{"compound": "Pb(111) on YVO4(110) (zircon structure)", "method": "ML-r2SCAN+rVV10 with HSE06 band edges", "electron barrier [eV]": 0.26}
{"compound": "Cd2TeSe", "space_group": "P-4m2, no. 115", "method": "ML-HSE06 with spin-orbit coupling where it matters, over all directions", "mean electron effective mass [electron masses]": 0.108}
{"compound": "CaSnO3/NaSbO3 heterojunction (substrate: SrZrO3(001))", "method": "an ML model of a dielectric-dependent hybrid with spin–orbit coupling", "remark": "this method failed a lab check", "electron barrier from the first layer into the second [eV]": -1.67}
{"compound": "WTi9Sc8B36", "space_group": "R-3m, no. 166", "system": "(01-15) facet", "method": "ML-r²SCAN", "work function [eV]": 4.15}